Learned estimates of DFT results for possibly hypothetical materials (not first-principles results)

With ML-r²SCAN+rVV10, we obtain for Si-Y-O-N glass (cation ratio Si:Y = 72:28, N/(N+O) = 0.3) (remark: a learned potential made the glass) a volumetric mass density of 3.5 g/cc.
Calculations on Hf0.67Ga0.2Sr0.13Ox glass with ML-r²SCAN+rVV10 (remark: a learned potential made the glass) yield a volumetric mass density of 8.0 g/cc.
With ML-r²SCAN+rVV10, we obtain for amorphous Ge41As7Se52 (remark: a learned potential made the glass) a volumetric mass density of 4.6 g/cc.
With ML-r²SCAN, we obtain for glassy Co–B (71 at.% Co and 29 at.% B) (remark: a learned potential made the glass) a volumetric mass density of 8.1 g/cc.
With ML-r²SCAN+rVV10, we obtain for amorphous S2Si55Te43 (remark: a learned potential made the glass) a volumetric mass density of 3.9 g/cc.
Calculations on La0.55Ti0.29Al0.16Ox glass with ML-r²SCAN+rVV10 (remark: a learned potential made the glass) yield a volumetric mass density of 5.3 g/cc.
With ML-r²SCAN+rVV10, we obtain for amorphous Ga53Zn26Zr21 oxide (remark: a learned potential made the glass) a volumetric mass density of 5.3 g/cc.
Calculations on Ga–Ge–Se glass (20 at.% Ga, 7 at.% Ge and 73 at.% Se) with ML-r²SCAN+rVV10 (remark: a learned potential made the glass) yield a volumetric mass density of 4.4 g/cc.